Surrogate-model predictions for known or invented materials:

Rh(111) on Cu2O(111) (cuprite structure); ML-r2SCAN+rVV10 with HSE06 band edges; electron barrier: 1.1 eV
NiSi₂(110)–Pb(001) interface; ML-r2SCAN+rVV10 (remark: this method failed a lab check); work of separation: 1.1 J/m²
GaCdSbTe (Cc, no. 9); ML-HSEsol; static dielectric constant: 13
ScAlN2 (Pmc21); ML-DFT-r2SCAN; electronic permittivity: 5.4
Sr₃Al₃GeIrRuC₂ (Cm, no. 8); ML-DFT-r2SCAN; bulk modulus: 70 GPa
CaSO₄ (Cmcm, no. 63), Er dopant on a Ca site (Er(Ca)), in the growth that favours it most; ML-r2SCAN with HSE06 band edges (remark: further charges may be stable); formation energy with Fermi level in mid gap: 1.0 eV
GaAl7N8 (Cm), Si on Al's site; ML-DFT-HSE06 (remark: further charges may be stable); transition level above valence band (+1/0): 5.2 eV
film of CaPtO₃(110) (Cmcm) on ZnS(110) (F4̄3m); ML-r2SCAN+rVV10 with HSE06 band edges; valence offset (film less substrate): 0.6 eV
SiTaOxNy glass (Si:Ta = 82:18, O:N = 63:37); ML-DFT-r2SCAN (remark: a learned potential made the glass); estimated gap with tail states: 2.4 eV
Er₂K₂B₂SO₁₀(010) surface (P2₁/c, no. 14); ML-DFT-r2SCAN (remark: 4f levels left out); ionization energy: 5.2 eV
SiBOxNy glass (Si:B = 62:38, O:N = 79:21); ML-r2SCAN+rVV10 (remark: a learned potential made the glass); Young's modulus: 70 GPa
β′-AlTiNi₂, Al_Ti + Ti_Al antisite pair, charge: 0; ML-DFT-r2SCAN; energy to exchange two nearby atoms: 0.9 eV
GaSeI(112̄0) surface (P3m1, no. 156); ML-r2SCAN+D4; surface energy: 0.3 J/m²
a-HfSiO₄ with a crystalline YZrN₂ metal gate, with 4.5 O/nm² at the interface; ML-DFT-r2SCAN (remark: a learned potential made the glass; this method failed a lab check); effective work function: 4.3 eV
ZrHfGe₂Se₆ (P2₁/c, no. 14); ML-r2SCAN+rVV10; estimated band gap: 0.8 eV
V12AlSn3 (Pmmm); ML-DFT-r2SCAN; plasma frequency: 1.6 eV
MgAuLaSe₃ (P2₁/m, no. 11); ML-DFT-r2SCAN (remark: without LO-TO splitting); highest zone-center phonon: 245 cm⁻¹
non-crystalline Co₃₄Fe₅₂Zr₁₄; ML-DFT-r2SCAN (remark: a learned potential made the glass; the modulus is about 15% above a fully relaxed glass's); Young's modulus: 137 GPa
Rh₁₀Pd₉Sn₂V₆Y (P4/mmm, no. 123), neutral Pd vacancy (Vac(Pd)), Pd-rich; ML-DFT-r2SCAN; formation energy: 1.2 eV
Ru₃Pb₃O₁₀ (I4₁/amd, no. 141); ML-DFT-PBEsol; phonon-limited resistivity at 300 K: 85 μΩ cm
ε-TaN-structured TaN(101̄1)–Pt(111) interface; ML-r2SCAN+rVV10 (remark: this method failed a lab check); work of separation: 4.0 J/m²
InBa₅Ge₂ (I4/mcm, no. 140); ML-DFT-r2SCAN; bulk modulus: 22 GPa
Si0.0625Ge0.9375/Si on In0.25Ga0.75As(001); ML-HSE06 with spin–orbit coupling (remark: this method failed a lab check); electron barrier from the first layer into the second: -0.6 eV
TiSr₂Ba₂B₂Te₇O₆ (R3̄, no. 148); ML-DFT-r2SCAN; estimated band gap: 0.7 eV
a-SiO₂/a-HfO₂ interface with Ce–Zr oxide interlayer (cation ratio 75:25); ML-DFT-r2SCAN (remark: a learned potential made the glass; this method failed a lab check; the HfO2 is largely crystalline); threshold shift: -0.44 V
Rh₁₀Sn₄Cu₂In (Immm, no. 71); ML-DFT-r2SCAN; formation energy: -0.3 eV per atom
Al₆Y₂La (P6/mmm, no. 191); ML-DFT-r2SCAN; plasma frequency: 4.1 eV
As₃₉Ge₁₅Sb₁₀Te₃₆ glass; ML-DFT-HSE06 (remark: a learned potential made the glass); estimated gap without tail states: 1.4 eV
LaFrO₂(101̄7) surface (R3̄m, no. 166); ML-r2SCAN+rVV10; surface energy: 0.6 J/m²
As₁₆Sb₁₈Se₂₈Te₃₈ glass; ML-DFT-HSE06 (remark: a learned potential made the glass); estimated gap without tail states: 1.4 eV
AlLiTe₂(110) surface (Pna2₁, no. 33); ML-DFT-r2SCAN; ionization energy: 5.7 eV
CdSeO3·2H2O (P21/c); ML-DFT-r2SCAN; hole mass: 5 m_e